Estimated by a model fitted to DFT

α-quartz SiO2 (space group P3221), Hf on Si's site next to Sb on Si's site
functional: surrogate HSE06
binding energy (positive if they attract) (between neutral defects): 0.18 eV

gallium mononitride, Be_i–Fe_i
functional: estimated HSE06
binding energy (positive if they attract) (Be_i(+2) + Fe_i(0) + 2 e⁻ → Be_i–Fe_i(0)): 0.6 eV

C (space group Fd-3m), Al on C's site next to Li on C's site
functional: ML-estimated HSE06
binding energy (positive if they attract) (between neutral defects): 4.83 eV

4H-carborundum, Cr_i–N_i
functional: ML-HSE06
binding energy (positive if they attract) (Cr_i(+1) + N_i(-1) → Cr_i–N_i(0)): 2.22 eV

wurtzite beryllium monoxide (space group No. 186), Hf_Be–Vac_Be
functional: ML-estimated HSE06
binding energy (positive if they attract) (between neutral defects): 12.37 eV

tetragonal SrTiO3 (space group I4/mcm), Li on Ti's site next to interstitial Mn
functional: surrogate HSE06
binding energy (positive if they attract) (Li_Ti(-3) + Mn_i(+4) → Li_Ti–Mn_i(+1)): 1.53 eV

2H-tungsten(IV) sulfide (space group No. 194), Hf_W–H_i
functional: ML-predicted HSE06
binding energy (positive if they attract) (Fermi level at the conduction band's bottom): 0.68 eV

alpha-aluminum(III) oxide (space group No. 167), Sn_Al–Vac_Al
functional: ML-estimated HSE06
binding energy (positive if they attract) (Sn_Al(+1) + v_Al(0) → Sn_Al–v_Al(+1)): 0.79 eV

monoclinic hafnium(IV) oxide, Li_Hf–Zr_Hf
functional: ML-predicted HSE06
binding energy (positive if they attract) (Fermi level at the host's own trapped hole's level): 0.01 eV

zinc blende SiGe, Be_Si–Pd_Si, an ordered alloy
functional: estimated HSE06
binding energy (positive if they attract) (Be_Si(-2) + Pd_Si(0) → Be_Si–Pd_Si(-2)): 0.09 eV

indium gallium zinc oxide (space group No. 10), La_Ga–W_In, an ordered alloy
functional: ML-predicted HSE06
binding energy (positive if they attract) (Fermi level at the valence band's top): -0.14 eV

monoclinic ZrO2 (space group P21/c), S on O's site next to interstitial H
functional: surrogate HSE06
binding energy (positive if they attract) (S_O(0) + H_i(-1) → S_O–H_i(-1)): 0.28 eV

zinc-blende ZnSe (space group F-43m), Al on Zn's site next to Si on Zn's site
functional: surrogate HSE06
binding energy (positive if they attract) (Fermi level at the valence band's top): -0.62 eV

HfZrO4 (space group Pc), Ba on Hf's site next to In on Zr's site, an ordered alloy
functional: ML-estimated HSE06
binding energy (positive if they attract) (Ba_Hf(+1) + In_Zr(0) → Ba_Hf–In_Zr(+1)): 0.66 eV

diamond cubic Si (space group Fd-3m), interstitial Cu next to interstitial N
functional: estimated HSE06
binding energy (positive if they attract) (Cu_i(+1) + N_i(-1) → Cu_i–N_i(0)): 1.48 eV

cubic Y2O3 (space group Ia-3), Ga on O's site next to a vacancy of O
functional: surrogate HSE06
binding energy (positive if they attract) (between neutral defects): 1.99 eV